Machine-learning estimates, not calculations

[ML-hybrid DFT (HSE06)] c-boron nitride, Ni interstitial adjacent to a Ni interstitial (Niᵢ–Niᵢ): Eb (energy cost of separating the pair) for EF at the VBM = -2.27 eV
[ML-hybrid DFT (HSE06)] α-aluminium oxide (R3̄c, no. 167), Mn interstitial adjacent to As substituting for O (Mnᵢ–As_O): Eb (energy cost of separating the pair) for As_O⁻ + Mnᵢ⁰ -> (As_O-Mnᵢ)⁻ = 0.67 eV
[estimated hybrid DFT (HSE06)] HfZrO4 (Pc), Li on Hf's site next to Sr on Hf's site, an ordered alloy: Eb (energy cost of separating the pair) for Li_Hf³⁻ + Sr_Hf²⁻ -> (Li_Hf-Sr_Hf)⁵⁻ = -0.64 eV
[ML-hybrid DFT (HSE06)] ZB gallium(III) arsenide, Te substituting for As adjacent to Si substituting for As (TeAs–SiAs): Eb (energy cost of separating the pair) for Si_As⁻ + Te_As⁺ -> (Si_As-Te_As)⁰ = 0.28 eV
[ML-hybrid DFT (HSE06)] wurtzite aluminium nitride, Y substituting for Al adjacent to S substituting for N (YAl–SN): Eb (energy cost of separating the pair) for S_N⁰ + Y_Al⁰ -> (S_N-Y_Al)⁰ = 0.17 eV
[ML-estimated hybrid DFT (HSE06)] wurtzite zinc(II) oxide (P6₃mc, no. 186), Hf substituting for Zn adjacent to Cu substituting for Zn (HfZn–CuZn) (remark: shallow levels aren't counted): charge-state transition level (2+/+) referenced to the VBM = 1.87 eV
[surrogate hybrid DFT (HSE06)] quartz (silicon dioxide) (P3₂21, no. 154), K interstitial adjacent to Ca substituting for Si (Kᵢ–Ca_Si): Eb (energy cost of separating the pair) for Ca_Si⁻ + Kᵢ⁺ -> (Ca_Si-Kᵢ)⁰ = 1.93 eV
[ML-predicted hybrid DFT (HSE06)] baddeleyite-type hafnium dioxide, Ta substituting for Hf adjacent to P substituting for Hf (TaHf–PHf): Eb (energy cost of separating the pair) for Fermi level at the host's own trapped hole's level = 0.19 eV
[ML-estimated hybrid DFT (HSE06)] monoclinic ZrO2 (P21/c), Ba on Zr's site next to I on O's site: Eb (energy cost of separating the pair) for Ba_Zr⁺ + I_O³⁺ -> (Ba_Zr-I_O)⁴⁺ = 1.19 eV
[surrogate hybrid DFT (HSE06)] A-type lanthanum(III) oxide, Te substituting for O adjacent to Si substituting for La (TeO–SiLa): Eb (energy cost of separating the pair) for neutral defects = 1.31 eV
[surrogate hybrid DFT (HSE06)] rhombohedral lanthanum aluminum oxide, O vacancy adjacent to Ti substituting for La (VO–TiLa) (remark: shallow levels aren't counted): charge-state transition level (+/0) under the CBM = 1.33 eV
[ML-hybrid DFT (HSE06)] 4H-SiC (P63mc), Al on C's site next to Sn on Si's site: Eb (energy cost of separating the pair) for EF at the VBM = 0.37 eV
[ML-estimated hybrid DFT (HSE06)] hafnium orthosilicate (I4₁/amd, no. 141), Si vacancy adjacent to Re substituting for Hf (VSi–ReHf): Eb (energy cost of separating the pair) for Re_Hf⁺ + V_Si⁴⁻ -> (Re_Hf-V_Si)³⁻ = 2 eV
[ML-estimated hybrid DFT (HSE06)] 2H-molybdenum(IV) sulfide (P6₃/mmc, no. 194), N interstitial adjacent to Mg substituting for Mo (Nᵢ–Mg_Mo): Eb (energy cost of separating the pair) for neutral defects = 1.84 eV
[surrogate hybrid DFT (HSE06)] yttrium(III) oxide (Ia3̄, no. 206), S–vacancy pair moving on the O sublattice, bixbyite, q = +2: migration barrier = 1.69 eV
[ML-hybrid DFT (HSE06)] CuAu-I ordered InGaAs2 (P-4m2), Lu on In's site next to Re on Ga's site, an ordered alloy (remark: shallow levels aren't counted): charge-state transition level (2+/+) referenced to the VBM = 0.14 eV
[ML-DFT (r2SCAN)] gallium(III) nitride (P6₃mc, no. 186), Ag interstitial migration, wurtzite, q = +1: migration barrier = 0.8 eV
[ML-predicted hybrid DFT (HSE06)] cubic aluminium arsenide, Mg substituting for Al adjacent to Ca substituting for Al (MgAl–CaAl): Eb (energy cost of separating the pair) for Ca_Al⁺ + Mg_Al⁻ -> (Ca_Al-Mg_Al)⁰ = 0.36 eV
[ML-predicted hybrid DFT (HSE06)] zinc blende gallium(III) phosphide, Co interstitial adjacent to In substituting for Ga (Coᵢ–In_Ga): Eb (energy cost of separating the pair) for In_Ga⁰ + Coᵢ⁺ -> (In_Ga-Coᵢ)⁺ = 0.05 eV
[ML-hybrid DFT (HSE06)] diamond cubic Si (Fd-3m), Ag on Si's site next to N on Si's site (remark: shallow levels aren't counted): charge-state transition level (0/−) referenced to the VBM = 0.68 eV
[surrogate hybrid DFT (HSE06)] tungstenite (tungsten disulphide) (P6₃/mmc, no. 194), P substituting for S adjacent to Mg substituting for W (PS–MgW): Eb (energy cost of separating the pair) for Mg_W²⁻ + P_S⁻ -> (Mg_W-P_S)³⁻ = -0.83 eV
[surrogate hybrid DFT (HSE06)] α-quartz GeO2 (P3121), Nb on Ge's site next to interstitial Mn: Eb (energy cost of separating the pair) for Nb_Ge⁰ + Mnᵢ⁻ -> (Nb_Ge-Mnᵢ)⁻ = 0.78 eV
[estimated hybrid DFT (HSE06)] ZB indium(III) phosphide, Cu interstitial adjacent to Al substituting for In (Cuᵢ–Al_In): Eb (energy cost of separating the pair) for EF at midgap = 0.06 eV
[surrogate DFT (r2SCAN)] gallia (C2/m, no. 12), Li–vacancy pair moving on the Ga sublattice, β-phase, q = -5: migration barrier = 1.57 eV
[ML-DFT (r2SCAN)] BeO (P63mc), Y migration by the vacancy mechanism, wurtzite, on Be's site, paired with a vacancy of Be, charge -1: migration barrier = 3.12 eV
[estimated hybrid DFT (HSE06)] zircon (ZrSiO₄), Si vacancy adjacent to Fe substituting for Zr (VSi–FeZr): Eb (energy cost of separating the pair) for Fe_Zr⁻ + V_Si⁰ -> (Fe_Zr-V_Si)⁻ = 0.53 eV
[surrogate hybrid DFT (HSE06)] zinc-blende SiGe (F-43m), C on Si's site next to Pt on Si's site, an ordered alloy: Eb (energy cost of separating the pair) for C_Si⁰ + Pt_Si²⁻ -> (C_Si-Pt_Si)²⁻ = 0.16 eV
[estimated DFT (r2SCAN)] calcium difluoride (Fm3̄m, no. 225), Se interstitial migration, fluorite-type, q = 0: migration barrier = 0.72 eV
[ML-predicted hybrid DFT (HSE06)] tetragonal stannous oxide, Si substituting for Sn adjacent to Si substituting for O (SiSn–SiO): Eb (energy cost of separating the pair) for EF at the VBM = 1.23 eV
[estimated hybrid DFT (HSE06)] YOF (R-3m), Na migration by the vacancy mechanism, rhombohedral, on Y's site, paired with a vacancy of Y, charge -5: migration barrier = 2.6 eV
[ML-predicted DFT (r2SCAN)] lithium metatantalate (R3c, no. 161), As interstitial migration, rhombohedral, q = +5: migration barrier = 3.18 eV
[estimated hybrid DFT (HSE06)] β-trisilicon tetranitride (P6₃/m, no. 176), O interstitial adjacent to Li substituting for Si (Oᵢ–Li_Si) (remark: shallow levels aren't counted): charge-state transition level (3−/5−) referenced to the VBM = 3.91 eV